Calculated results with some random noise added

Compound & Space group & System & Method & Remark & Result \\
\hline
zinc-blende ZnS & F$\bar{4}$3m, #216 & interstitial gallium diffusion, triply positive & approximate r²SCAN & - & 3D migration barrier 2.1 eV \\
4H-SiC & - & oxygen at an interstitial site adjacent to a carbon self-interstitial & approximate HSE & - & association energy (isolated defects minus complex) for C$_{\mathrm{i}}$ (q = -1) + O$_{\mathrm{i}}$ (q = 0) -> (C$_{\mathrm{i}}$–O$_{\mathrm{i}}$) (q = -1) 2.5 eV \\
zinc-blende InP & F-43m & Se on P's site next to Sn on In's site & approximate HSE & - & ε(+1/0) − E$_{v}$ 1.5 eV \\
zinc-blende GaSb & F$\bar{4}$3m, #216 & interstitial chromium diffusion, singly positive, unpaired electrons: 5 & approximate HSE & - & 3D migration barrier 0.74 eV \\
TiO2 & P42/mnm & Si migration by the interstitial mechanism, rutile, charge +4 & approximate r²SCAN & - & migration barrier E$_{m}$ in the [0 0 1] direction 0.46 eV \\
beta-Si$_{3}$N$_{4}$ & P6$_{3}$/m, #176 & hydrogen at an interstitial site adjacent to a carbon-on-silicon substitution & approximate HSE & C_Si(-4) can rearrange into a lower defect; some electrons of C_Si(-4) may be the host's own; C_Si(-4) may not be converged & association energy (isolated defects minus complex) for E$_{F}$ at the CBM 0.74 eV \\
alpha-quartz SiO2 & P3221 & Zr on Si's site next to interstitial F & approximate HSE & Zr_Si–F_i can rearrange into a lower defect; F_i can rearrange into a lower defect & association energy (isolated defects minus complex) for Zr$_{\mathrm{Si}}$ (q = 0) + F$_{\mathrm{i}}$ (q = 0) -> (Zr$_{\mathrm{Si}}$–F$_{\mathrm{i}}$) (q = 0) 1.04 eV \\
α-Al2O3 & R-3c & C on Al's site next to N on O's site & approximate HSE & C_Al–N_O(-6) can rearrange into a lower defect; C_Al–N_O(-6) has rearranged away from the named sites; some electrons of C_Al–N_O(-6) may be the host's own; C_Al–N_O(-6) may not be converged; the host may rearrange around C_Al–N_O(-6); the host may rearrange around C_Al(-3) & association energy (isolated defects minus complex) for C$_{\mathrm{Al}}$ (q = -3) + N$_{\mathrm{O}}$ (q = -1) + 2 e⁻ -> (C$_{\mathrm{Al}}$–N$_{\mathrm{O}}$) (q = -6) -0.63 eV \\
zinc-blende GaP & F$\bar{4}$3m, #216 & tellurium-on-phosphorus substitution adjacent to a cadmium-on-gallium substitution & approximate HSE & - & association energy (isolated defects minus complex) for E$_{F}$ at the CBM 0.6 eV \\
beta-Ga$_{2}$O$_{3}$ & C2/m, #12 & lithium-on-gallium substitution & approximate HSE & - & E$_{c}$ − ε(+1/0) 3.13 eV \\
monoclinic HfO2 & P21/c & Mg on Hf's site next to Sn on Hf's site & approximate HSE & - & association energy (isolated defects minus complex) for neutral defects 0.53 eV \\
C & Fd-3m & P on C's site next to Sn on C's site & approximate HSE & - & association energy (isolated defects minus complex) for P$_{\mathrm{C}}$ (q = +1) + Sn$_{\mathrm{C}}$ (q = 0) -> (P$_{\mathrm{C}}$–Sn$_{\mathrm{C}}$) (q = +1) -2.41 eV \\
wurtzite GaN & P6$_{3}$mc, #186 & nitrogen–gallium divacancy & approximate HSE & - & E$_{c}$ − ε(0/-1) 1.63 eV \\
wurtzite AlN & - & titanium-on-aluminum substitution adjacent to a lithium-on-aluminum substitution & approximate HSE & - & ε(+1/0) − E$_{v}$ 0.87 eV \\
fluorite-type NiSi$_{2}$ & Fm$\bar{3}$m, #225 & diffusion of the Ti$_{\mathrm{Ni}}$-V$_{\mathrm{Ni}}$ complex & approximate r²SCAN & In r2SCAN the search met a form with two or more host atoms on other elements' sites, 1.3 eV under the path's top; The r2SCAN search in 96 sites also met a path whose top is at only about 2.2 eV & migration barrier at least along [1 0 1] 2.91 eV \\
α-quartz GeO$_{2}$ & P3$_{1}$21, #152 & interstitial titanium diffusion, doubly positive & approximate r²SCAN & At the highest saddle the closed shell isn't the lowest electronic state & 3D migration barrier 2.26 eV \\